Estimates, from a fitted model

# ML-estimated bulk modulus [GPa]; ML-estimated thermal conductivity [W/(cm K)]; ML-estimated atomic volume [Å³/atom]; ML-estimated Hill shear modulus [GPa]; ML-estimated highest zone-centre phonon frequency [cm-1]
Al6As: 75 0.325 18.4 36.2 372
CeMnO4: 170 0.052 11.9 71 685
CrCO3F: 61 0.0422 10.9 48.6 1564
Ge136K24: 54 0.088 23 30.4 264
CdCr1.74Rh0.26O4: 200 0.059 11.3 59 666
CsSe6V: 16 0.0063 29 8.2 372
AlC4Mn6Si: 170 0.070 10.2 103 726
Ge0.04Si0.96C1.017B0.015: 210 1.15 10.5 180 903
NdFeAsO0.92F0.08: 100 0.0332 16.9 48.6 467
CeNPRu2: 160 0.050 14.9 84 649
monoclinic K2O4Zn3 (space group C2/c, #15): 73 0.0366 14.5 31.6 621
HfTaTiZr: 100 0.167 20 32.4 238
EuLi2O3: 100 0.0451 11.2 48.3 625
B2Te4Zn: 44 0.056 24 27.9 596
phosphorus mononitride (PN): 59 0.480 13.0 59 961
GeC: 200 5.4 11.9 164 772
Br2O5 (space group P63/mmc): 17 0.0236 15.9 11.7 902
As4Ni3: 120 0.190 15.0 51 294
CInRhV: 170 0.133 13.6 71 680
GeIrRuZr: 230 0.102 15.3 98 241
Cu0.236Au0.944Mn0.83As0.99: 90 0.0438 17.5 25.2 234
CrLiS4W: 73 0.0304 17.3 39.0 456
Ta3.67Sb0.33: 190 0.108 18.4 75 208
MgRh2Sn: 160 0.75 15.4 72 290
F6FeRh: 30 0.0381 12.3 33.2 596
cubic S3Sn0.6Ge0.4 (space group Pm-3n, #223): 17 0.0217 25 12.2 459
Nb0.1455Se2Zr0.8245: 38 0.0267 24 22.2 269
CeSb12Te4: 42 0.0091 31 22.1 166
Sc2.86C3.14O0.86: 170 0.116 11.6 97 1150
B3Cs3Ho2O9: 57 0.0169 16.2 25.4 1274
HoNb3Si2: 150 0.143 17.9 93 406
BaFe2Ti9: 90 0.0336 18.1 36.2 304